Machine-learning estimates, not calculations

With estimated r2SCAN+rVV10, we obtain for InAs(110) with a TaS<sub>2</sub>(0001) overlayer (remark: this method failed a lab check: work of separation) a work per unit area to separate the interface into two free surfaces of 0.36 J m-2.

Calculations on YB<sub>6</sub>(110) with a Nb<sub>5</sub>Se<sub>4</sub>(100) overlayer with estimated r2SCAN+rVV10 yield a work per unit area to separate the interface into two free surfaces of 1.15 J m-2.

With estimated r2SCAN+rVV10, we obtain for Ir<sub>2</sub>Si(100) with a Mo<sub>2</sub>C(010) overlayer a work per unit area to separate the interface into two free surfaces of 5.17 J m-2.

Calculations on the rutile-structured IrO<sub>2</sub>(100)/Ru(0001) interface with estimated r2SCAN+rVV10 (remark: this method has passed no lab check, and failed one on pairs that react) yield a reversible work per unit area to separate the interface into two free surfaces of 3.38 J m-2.